Surrogate-model predictions

- bixbyite In2O3, Ba_In substitutional defect as a nearest neighbour of the Ni interstitial: ML-predicted HSE06 (remark: shallow levels aren't counted) transition level above valence band (+2/+1) 0.13 eV